All values below are estimates from a machine-learned model of what the named method would give, not calculations or measurements. Some random noise has been added.

With estimated HSE06, the binding energy (positive if they attract) (between neutral defects) for an interstitial Al atom adjacent to an interstitial Sc atom (Al$_\text{i}$–Sc$_\text{i}$) in tetragonal STO is -0.3 eV.
For Au(111) bonded to SiC(110) (zinc blende structure) with N at a dose of 1.3e15 cm^-2 in between (remark: this method failed its lab check), the relaxed adhesion energy (work per area to split the interface, minimized over which surface keeps the impurity) at the estimated r²SCAN+rVV10 level of theory is about 0.5 J/m².
For a phosphorus-for-arsenic substitution next to chromium at an interstitial site (P_As–Cr_i) in zinc-blende aluminum arsenide (F-43m, #216), the estimated HSE06 pairing energy (positive means attraction) for neutral defects is about 0.29 eV.
Our estimated HSE06 estimate of the binding energy E$_b$ (positive if bound) for neutral defects for Cu on Al's site next to Ti on Al's site in rhombohedral LaAlO3 (R-3c) is 3.69 eV.
With the estimated HSE06 functional, the complex binding energy for neutral defects (positive means attraction) for a H interstitial next to a S atom occupying an O lattice site (H_{i}–S_{O}) in beta-gallium oxide works out to -0.76 eV.
The short answer is that the estimated HSE06 binding energy of the complex for neutral pair from neutral constituents (energy released on pairing) for a W–Ta defect pair (W_Ga–Taᵢ) in beta-gallium sesquioxide (C2/m) is about -0.4 eV.
In this work, the interfacial segregation energy for Sb substituting for Si located at the SiGe(110)/Mn<sub>5</sub>Ge<sub>3</sub> (Mn5Si3 type) boundary (remark: an idealized interface) at the estimated r2SCAN level is -1.4 eV.
If you need the pair binding energy (neutral pair from neutral constituents, isolated defects minus complex) for a defect pair of copper at an interstitial site and a missing nitrogen atom (Cu$_\text{i}$–V$_\text{N}$) in sinoite (disilicon dinitride oxide), estimated HSE06 gives about 4.3 eV.
System: Se on a host lattice site at the plane of contact between TaB<sub>2</sub> and SiGe(110) (remark: an idealized interface); functional: estimated r2SCAN; best-site segregation energy (interface minus semiconductor interior): about -2.7 eV.
The short answer is that the estimated HSE06 binding energy of the complex (neutral pair from neutral constituents, > 0 is attractive) for the W–C complex (W(Ge)–C(i)) in zinc-blende SiGe (F-43m, cubic, ordered alloy structure) is 2.31 eV.
For the In_Ge substitutional defect at the interface between IrSn (relaxed from COD 1522618) and Ge(001) (remark: an idealized interface), the dopant segregation energy (positive if the dopant prefers the semiconductor interior to every interface site) expected from estimated r2SCAN is about -1.15 eV.
The estimated HSE06 result for the E$_b$ (neutral pair from neutral constituents, > 0 is attractive) of the beryllium-bromine pair (Be$_{Ge}$–Br$_{Si}$) in zinc-blende SiGe (long-range-ordered alloy) is about 2.39 eV.
Checked the estimated HSE06 neutral-pair binding energy for vanadium substituting for W in the first coordination shell of the N_S substitutional defect in WS<sub>2</sub> monolayer and got 1.0 eV.
For reference, the estimated r2SCAN separation energy per unit area (after relaxation, impurity kept on the side that minimizes the energy) for the Fe(110)-on-SrF<sub>2</sub>(111) (fluorite type) interface carrying O at 4.6 atoms per nm² (remark: not checked against measurements) is about 0.41 J/m².
